Surrogate-model predictions

* 2H-AlN, Si occupying one N site next to Ga on the Al sublattice: ML-estimated HSE06 (remark: shallow levels aren't counted) transition level above valence band (+5/+3) 0.33 eV
* m-ZrO2, La on Zr's site next to Sn on Zr's site: ML-HSE06 energy gain upon La_Zr(-1) + Sn_Zr(0) → La_Zr–Sn_Zr(-1) 0.24 eV
* HfO2, Be_Hf–V_Hf pair in charge state -6, monoclinic: surrogate r2SCAN migration barrier 1.82 eV
* diamond cubic Si (Fd-3m), first-neighbour pair formed by the Ga-on-Si substitution and Pd occupying one Si site: ML-predicted HSE06 (remark: shallow levels aren't counted) position of the 0/-1 level above the VBM 0.78 eV
* 4H-SiC, Ge on C's site next to Mg on C's site: ML-estimated HSE06 complex binding energy, Ge_C(0) + Mg_C(+2) → Ge_C–Mg_C(+2) 0.64 eV
* bromellite (BeO), Te at a site normally held by O next to an extra K atom between lattice sites: surrogate HSE06 neutral-state association energy 1.15 eV
* C (Fd-3m), Mg_C-Cl_i pair: estimated HSE06 binding energy for E_F pinned at the valence band's top 2.82 eV
* bulk hexagonal BN, complex of Si substituting for B and interstitial Fe: ML-HSE06 binding energy (positive if they attract) (Si_B(+1) + Fe_i(+1) → Si_B–Fe_i(+2)) -0.93 eV
* beta-Ga2O3 (C2/m), Be on Ga's site next to Sc on Ga's site: ML-HSE06 binding energy (positive if they attract) (between neutral defects) 0.09 eV
* α-quartz SiO2, complex of a Ga atom occupying an O site and P substituting for Si: surrogate HSE06 energy lowering upon pairing, Ga_O(-1) + P_Si(-1) → Ga_O–P_Si(-2) 1.18 eV
* hexagonal La2O3, B on the La site paired with interstitial Mn: ML-predicted HSE06 binding energy for B_La(0) + Mn_i(+3) → B_La–Mn_i(+3) 1.76 eV
* alpha-Al2O3 (R-3c), nearest-neighbour pair of one O atom in an interstitial position and Be substituting for Al: ML-HSE06 (remark: shallow levels aren't counted) ε(0/-1) referenced to the valence band edge 2.12 eV
* zinc-blende GaP, Sn on Ga's site next to Zr on Ga's site: ML-HSE06 pair binding energy at total charge 0 0.43 eV
* hexagonal GaN, As at a site normally held by Ga immediately neighbouring C substituting for Ga: ML-HSE06 (remark: shallow levels aren't counted) +3/+1 level, VBM-referenced 1.79 eV
* bixbyite Y2O3, C_O-Si_Y complex: surrogate HSE06 (remark: shallow levels aren't counted) 0/-1 charge-state transition energy above the VBM 3.54 eV
* C-type Sc2O3, Lu on Sc's site next to Mg on Sc's site: estimated HSE06 fixed-charge binding energy (q = +1) 0.3 eV